Task: estimate the ML-r²SCAN+rVV10 result for a-Pb₀.₅₄Ti₀.₃₃Zr₀.₁₃O₁.₄₆ (remark: a learned potential made the glass).
Answer: tensile modulus 50 GPa

Q: What does ML-r²SCAN+rVV10 give for a-Ba₀.₅₂Zr₀.₂₉Ta₀.₁₉O₁.₅₈ (remark: a learned potential made the glass)?
A: The tensile modulus is 60 GPa.

Task: estimate the ML-r²SCAN+rVV10 result for amorphous Al81Hf8Y6Si5 oxide (remark: a learned potential made the glass).
Answer: tensile modulus 150 GPa

Q: What does ML-r²SCAN+rVV10 give for amorphous Zr32S68 (remark: a learned potential made the glass)?
A: The tensile modulus is 55 GPa.

Q: What does ML-r²SCAN+rVV10 give for a-Y₀.₈₅Ta₀.₁₅O₁.₆₅ (remark: a learned potential made the glass)?
A: The tensile modulus is 113 GPa.

Q: What does ML-r²SCAN+rVV10 give for a-Al₀.₉₄H₀.₀₆ (mass density 2.196 g cm⁻³) (remark: a learned potential made the glass)?
A: The tensile modulus is 90 GPa.

Q: What does ML-r²SCAN+rVV10 give for amorphous In18Si13Se69 (remark: a learned potential made the glass)?
A: The tensile modulus is 20 GPa.

Task: estimate the ML-r²SCAN result for a-W₀.₅₄N₀.₃₈Ti₀.₀₈ (remark: a learned potential made the glass; the modulus is about 15% above a fully relaxed glass's).
Answer: tensile modulus 234 GPa

Task: estimate the ML-r²SCAN+rVV10 result for a-Bi₀.₅₈Ta₀.₄₂O₁.₉₂ (remark: a learned potential made the glass).
Answer: tensile modulus 63 GPa

Task: estimate the ML-r²SCAN result for W₀.₆₂Cu₀.₃₈ metallic glass (remark: a learned potential made the glass; the modulus is about 15% above a fully relaxed glass's).
Answer: tensile modulus 174 GPa

Task: estimate the ML-r²SCAN+rVV10 result for a-B-Si (33 at.% Si, balance B, mass density 2.380 g cm⁻³) (remark: a learned potential made the glass).
Answer: tensile modulus 197 GPa

Q: What does ML-r²SCAN+rVV10 give for a-Si₀.₈H₀.₁₈Ta₀.₀₂ (mass density 2.195 g cm⁻³) (remark: a learned potential made the glass)?
A: The tensile modulus is 95 GPa.

Task: estimate the ML-r²SCAN+rVV10 result for a-Ta₀.₇₄Hf₀.₁₈Al₀.₀₈O₂.₃₃ (remark: a learned potential made the glass).
Answer: tensile modulus 100 GPa

Task: estimate the ML-r²SCAN+rVV10 result for amorphous Si84B16 oxynitride with 19% N (remark: a learned potential made the glass).
Answer: tensile modulus 82 GPa

Q: What does ML-r²SCAN+rVV10 give for amorphous Si42Na26Sr18Y14 oxide (remark: a learned potential made the glass)?
A: The tensile modulus is 64 GPa.

Q: What does ML-r²SCAN+rVV10 give for amorphous Cu95Sc5 oxide (remark: a learned potential made the glass)?
A: The tensile modulus is 75 GPa.

Task: estimate the ML-r²SCAN+rVV10 result for amorphous Si64Al18Y18 oxynitride with 32% N (remark: a learned potential made the glass).
Answer: tensile modulus 129 GPa

Q: What does ML-r²SCAN+rVV10 give for amorphous In76Zn14Ga6Sn4 oxide (remark: a learned potential made the glass)?
A: The tensile modulus is 109 GPa.

Task: estimate the ML-r²SCAN result for amorphous Fe59P19Hf15B7 (remark: a learned potential made the glass; the modulus is about 15% above a fully relaxed glass's).
Answer: tensile modulus 144 GPa

Task: estimate the ML-r²SCAN+rVV10 result for a-Te₀.₅₆Ge₀.₂₂S₀.₂₂ (remark: a learned potential made the glass).
Answer: tensile modulus 19 GPa

Task: estimate the ML-r²SCAN+rVV10 result for amorphous Se64Pb22La14 oxide (remark: a learned potential made the glass).
Answer: tensile modulus 37 GPa

Task: estimate the ML-r²SCAN+rVV10 result for a-Se₀.₅₁In₀.₂₆W₀.₂₃ (remark: a learned potential made the glass).
Answer: tensile modulus 38 GPa

Task: estimate the ML-r²SCAN result for Fe₀.₇Sc₀.₁₆Mg₀.₁₄ metallic glass (remark: a learned potential made the glass; the modulus is about 15% above a fully relaxed glass's).
Answer: tensile modulus 93 GPa

Task: estimate the ML-r²SCAN+rVV10 result for amorphous Ag72Sn15Ga13 oxide (remark: a learned potential made the glass).
Answer: tensile modulus 71 GPa